| crystal | space group | case | functional | remark | result |
|---|---|---|---|---|---|
| orthorhombic Sr$_2$Mn$_3$O$_3$Se$_2$(100) | Pbam | from the bulk band edges | ML-HSE06 | - | ionization energy 4.54 eV |
| monoclinic WTeSe | P2$_1$ | - | ML-r2SCAN+rVV10 | - | estimated band gap 0.80 eV |
| I4/mmm TiAl$_3$(001) with a P6$_3$/mmc Ti(0001) overlayer | - | - | ML-r2SCAN+rVV10 | this method failed a lab check | work of separation 4.22 J/m² |
| monoclinic C$_5$H$_{12}$GaN | P2$_1$/c | - | ML-r2SCAN | - | electronic permittivity by r2SCAN 2.50 |